Neural-network predictions for materials that may not exist (not first-principles results):

Formula	Symmetry	Method	Shear modulus [GPa]
Ga$_2$W$_2$C	No. 31	ML-r2SCAN+rVV10	111